Machine-learning estimates, not calculations

According to ML-HSE06, Sr on Ga's site next to interstitial F in beta-Ga2O3 (C2/m) has a pairing energy (> 0 is attractive) for Fermi level in the middle of the gap of 0.36 eV. At the ML-estimated HSE06 level, Cd replacing Ga adjacent to I replacing N (CdGa–IN) in GaN shows a pairing energy (> 0 is attractive) for Fermi level at the valence band maximum of 0.79 eV. At the ML-predicted HSE06 level, K replacing Hf adjacent to Si replacing Hf (KHf–SiHf) in ZrHfO₄ (Pc) (alloy in an ordered configuration) shows a pairing energy (> 0 is attractive) for Fermi level at the conduction band minimum of -0.15 eV. At the estimated HSE06 level, K in an interstitial position adjacent to a Si interstitial (Kᵢ–Siᵢ) in Si (remark: shallow levels aren't counted) shows a charge-state transition level (+/0) referenced to the VBM of 0.65 eV.